Please note that all values here are machine-learned estimates of the indicated method's results, not actual calculations or measurements. Some random noise has been added.

Checked the estimated r²SCAN work of separation (relaxed separated slabs minus the joined interface, per unit area, with the impurity on its preferred side) for Pt(111) on GeO2(101) (rutile structure) with 7.6e14 boron atoms per square centimetre trapped beneath the film (remark: not checked against measurements) and got 1.62 J m-2.
Modelling the TiN(001)/Si2N2O(110) (sinoite type) boundary decorated with 7.1 atoms/nm² of sulfur (remark: this method failed its lab check) with estimated r2SCAN+rVV10, one finds that the work of adhesion (energy per area to part the interface into relaxed surfaces, leaving the impurity where the energy is lower) is about 0.70 J m-2.
The estimated r²SCAN functional places the relaxed separation work for Mo(110) in contact with LaAlO3(10-14) (rhombohedral perovskite type) across an interface containing 4.9 atoms of hydrogen per square nanometre (remark: not checked against measurements) at about 1.1 J m-2.
Result for In(101)/HfO2(-111) (baddeleyite structure) with carbon at a dose of 5.3e14 cm^-2 between film and substrate (remark: not checked against measurements), estimated r²SCAN level, relaxed adhesion energy (work per area to split the interface, minimized over which surface keeps the impurity): about 0.05 J m-2.
Property: relaxed work of separation (cost per unit area of detaching the film, with the impurity on the more favourable face); system: a film of Cd(0001) on HfC(001) (rock salt type) with 3.7 atoms of chlorine per square nanometre at the interface (remark: this method has passed no lab check, and failed one on pairs that react); estimated r2SCAN+rVV10 value: 1.2 J m-2.
Question: For Ni(001) deposited over an amount of chlorine equivalent to 0.85 ML on MgO(001) (rock salt type) (remark: not checked against measurements), what is the work of separation in estimated r²SCAN? Answer: about 0.1 J m-2.
Entry for Zr(0001) deposited over 5.4 chlorine atoms per square nanometre on TiSi(110) (FeB type) (remark: not checked against measurements): estimated r²SCAN interfacial work of separation = 1.10 J m-2.
Turning to the TiAl(101)/LiCl(110) (rock salt type) boundary decorated with carbon at 2.7 atoms per nm² (remark: not checked against measurements), the estimated r²SCAN separation energy per unit area (after relaxation, impurity kept on the side that minimizes the energy) amounts to 0.61 J m-2.
Within estimated r²SCAN, the work of separation (relaxed, with the impurity staying on whichever surface gives the lower energy) for Mo-ended SrMoO3(001) (cubic perovskite type) coated with Mo(110), with sulfur at 0.89 monolayer coverage at the boundary (remark: not checked against measurements) comes to 1.0 J m-2.
Checked the estimated r²SCAN relaxed separation work for RuAl(110) on MoC(10-10) (tungsten carbide type) with an amount of boron equivalent to 0.75 ML where the two meet (remark: not checked against measurements) and got 3.03 J m-2.
According to estimated r²SCAN, the work of separation for ZnF2(110) (rutile type) covered first with chlorine at a coverage of 1/4 ML and then with Fe(110) (remark: not checked against measurements) equals 0.1 J m-2.
With the estimated r²SCAN functional, the work of separation after relaxation for In(101) on WSi2(001) (molybdenum disilicide type) with a sheet density of 3.6e14 chlorine atoms per cm² trapped beneath the film (remark: not checked against measurements) works out to about 0.71 J m-2.
For an interface holding 8.8e14 atoms/cm² of aluminum between In(101) and LaGaO3(120) (orthorhombic perovskite type) (remark: not checked against measurements), the relaxed interfacial work of separation expected from estimated r²SCAN is 0.86 J m-2.
